Predictions of a model fitted to DFT (not first-principles results).

## Zr6P2B in C2/m
ML-DFT-r2SCAN results
reflectance (450 nm): 46.5 %

## PmCr2BF12 in P-42m
ML-r2SCAN+U results
electron density of states mass: 8.4 m_e

## LaNi2Pd in P4/mmm
ML-DFT-r2SCAN results
Young's modulus: 107 GPa

## SnSc3C2 in P6_3/mmc
ML-DFT-r2SCAN results
vibrational free energy (100 K): 55.0 meV/atom